# Neural-network predictions (not simulated directly)

Task: estimate the ML-r2SCAN+rVV10 result for YPd₃(110) [Pm3̄m] on TaAs(001) [I4₁md] (remark: this method failed a lab check).
Answer: interfacial work of separation 4.32 J/m²

Q: What does ML-HSE06 + SOC give for the In₀.₁₈₇₅Al₀.₃₇₅Ga₀.₄₃₇₅As/Ge₁₋ₓSnₓ (x = 0.03125) heterojunction, coherently strained to (001)-oriented Si (remark: this method failed a lab check)?
A: The Ec(Ge₀.₉₆₈₇₅Sn₀.₀₃₁₂₅) - Ec(In₀.₁₈₇₅Al₀.₃₇₅Ga₀.₄₃₇₅As) is -0.03 eV.

Task: estimate the ML-r2SCAN with HSE06 band edges result for antisite cadmium on the tin sublattice in CdSnO₃ (cadmium metastannate) [R3̄] (defect formation energy minimized over growth conditions) (remark: further charges may be stable).
Answer: formation energy (EF = Eg/2) 3.78 eV

Task: estimate the ML-DFT (r2SCAN) result for CsYO₂ [C2/c].
Answer: ε(0) 12.1